Surrogate-model predictions

1. wurtzite GaN, vacancy left by a missing Ga atom and a vacant Ga site on neighbouring sites: ML-HSE06 defect-pair binding energy for v_Ga(-1) + v_Ga(-1) → v_Ga–v_Ga(-2) 0.76 eV
2. MgO (space group Fm-3m), Ni migration by the vacancy mechanism, rock-salt, on Mg's site, paired with a vacancy of Mg, charge -1: ML-estimated r2SCAN activation energy for migration 2.3 eV
3. zinc-blende GaAs (space group F-43m), Te on the As sublattice next to an interstitial Cl atom: ML-predicted HSE06 binding energy evaluated at mid-gap 0.42 eV
4. α-Al2O3, La atom occupying an Al site paired with P in place of one Al atom: ML-estimated HSE06 (remark: shallow levels aren't counted) ε(+2/0) − E_V 4.85 eV
5. orthorhombic Si2N2O, single Zn atom replacing Si paired with a vacant O site at nearest-neighbour distance: surrogate HSE06 binding energy (positive if they attract) (between neutral defects) 4.02 eV
6. bulk 2H-MoS2, As in place of one Mo atom next to a F interstitial: estimated HSE06 (remark: shallow levels aren't counted) transition level above valence band (-1/-2) 0.73 eV
7. m-HfO2, Nb on Hf's site next to Si on O's site: ML-estimated HSE06 binding energy with pair and constituents neutral 1.74 eV
8. zinc-blende InP, Cd_In-Li_i pair: estimated HSE06 binding energy for Cd_In(-1) + Li_i(+1) → Cd_In–Li_i(0) 0.43 eV
9. orthorhombic YF3, Cr interstitial in charge state +1: estimated HSE06 kinetic barrier to long-range diffusion 1.33 eV
10. zinc-blende AlAs, Be interstitial in charge state 0: ML-r2SCAN migration barrier 0.68 eV
11. zircon-type HfSiO4, Ge in place of one Si atom next to an O vacancy: estimated HSE06 (remark: shallow levels aren't counted) location of ε(0/-2) above the valence band edge 5.84 eV
12. β-Si3N4, Lu on Si's site next to Ti on Si's site: surrogate HSE06 fixed-charge binding energy (q = -2) -0.52 eV
13. 3C-SiC, Hf_Si–V_Si complex carrying total charge +1: surrogate r2SCAN kinetic barrier to long-range diffusion 5.78 eV
14. α-CaF2, Li_Ca substitutional defect with Mn at a site normally held by Ca as its nearest neighbour: ML-HSE06 complex binding energy with E_F at the conduction band's bottom -0.49 eV
15. quartz (SiO2) (space group P3221), Nb atom occupying a Si site next to P substituting for Si: ML-predicted HSE06 (remark: shallow levels aren't counted) 0/-1 charge-state transition energy above the VBM 6.37 eV
16. diamond, nearest-neighbour pair of a single Sb atom replacing C and substitutional B on the C site: ML-estimated HSE06 (remark: shallow levels aren't counted) +1/0 transition level relative to the CBM (downward) 4.63 eV
17. bixbyite Sc2O3, nearest-neighbour configuration of an interstitial H atom and a single S atom replacing O: estimated HSE06 (remark: shallow levels aren't counted) thermodynamic +5/+3 level above the valence band 1.01 eV
18. wurtzite AlN, nearest-neighbour configuration of the Zn_Al substitutional defect and Si at a site normally held by N: ML-predicted HSE06 pair binding energy at total charge -2 -0.35 eV
19. hexagonal La2O3, Pd_int(+2): surrogate HSE06 diffusion barrier 1.5 eV
20. rutile SnO2 (space group P42/mnm), Mo substituting for Sn adjacent to the Sn vacancy: ML-estimated HSE06 binding energy (attraction positive) for Mo_Sn(+1) + v_Sn(-2) → Mo_Sn–v_Sn(-1) 3.52 eV
21. In0.5Ga0.5As, with In and Ga in alternate (001) planes (the real alloy is mostly random), Sr on In's site next to Ti on In's site: ML-estimated HSE06 energy lowering upon pairing, Sr_In(-1) + Ti_In(+1) → Sr_In–Ti_In(0) 0.36 eV
22. HfZrO4 (space group Pc), diffusing As interstitials, q = +3, ordered ferroelectric: ML-predicted HSE06 hopping barrier for long-range diffusion 2.07 eV
23. 2H-WS2 (space group P63/mmc), one O atom in an interstitial position next to Y substituting for W: surrogate HSE06 (remark: shallow levels aren't counted) -1/-2 thermodynamic level (from VBM) 0.86 eV
24. cubic Y2O3, Co_i-Li_i pair: ML-HSE06 (remark: shallow levels aren't counted) ε(+2/+1) − E_V 3.97 eV